Machine-learning estimates for real and hypothetical materials (not first-principles results).

We ran ML-r2SCAN+rVV10 on a cubic MgPd (110)/trigonal GeO₂ (10-10) stack, coincidence cell 3 (remark: this method failed a lab check) and found that its W_sep is 2.67 J/m2.
We ran ML-r2SCAN+rVV10 on a tetragonal MgF₂ (101)/orthorhombic CaSO₄ (010) stack (remark: this method failed a lab check) and found that its W_sep is 0.58 J/m2.
We ran ML-r2SCAN+rVV10 on an orthorhombic AlGaN₂ (010) [wurtzite (10-10)]/cubic GeTe (110) stack (remark: this method failed a lab check) and found that its W_sep is 1.08 J/m2.
We ran ML-r2SCAN+rVV10 on a cubic SrZrO₃ (110)/NaCl-type NaI (110) stack (remark: this method failed a lab check) and found that its W_sep is 0.74 J/m2.
When a cubic RbCl (100)/tetragonal Ba₂SnO₄ (001) stack is calculated with ML-r2SCAN+rVV10 (remark: this method failed a lab check), the W_sep is 0.37 J/m2.
When a tetragonal MnGa (001)/hexagonal Al₄SiC₄ (10-10) stack is calculated with ML-r2SCAN+rVV10 (remark: this method failed a lab check), the W_sep is 2.82 J/m2.
We ran ML-r2SCAN+rVV10 on an orthorhombic ZrPtGe (001)/tetragonal CuGaSe₂ (101) stack (remark: this method failed a lab check) and found that its W_sep is 1.63 J/m2.
We ran ML-r2SCAN+rVV10 on a cubic YZn (111)/orthorhombic Y₄C₅ (100) stack (remark: this method failed a lab check) and found that its W_sep is 2.05 J/m2.
We ran ML-r2SCAN+rVV10 on a body-centered cubic W (110)/CuAu-I-type MnPt (110) stack (remark: this method failed a lab check) and found that its W_sep is 4.67 J/m2.
We ran ML-r2SCAN+rVV10 on a rhombohedral Al₂O₃ (01-12)/tetragonal CoSn₂ (110) stack (remark: this method failed a lab check) and found that its W_sep is 0.78 J/m2.
When R3m MoS2(0001) on C2/c BiVO4(010) is calculated with ML-r2SCAN+rVV10 (remark: this method failed a lab check), the W_sep is 0.33 J/m2.
We ran ML-r2SCAN+rVV10 on Pnma TcP3(100) on P63mc AlN(11-20) (remark: this method failed a lab check) and found that its W_sep is 1.84 J/m2.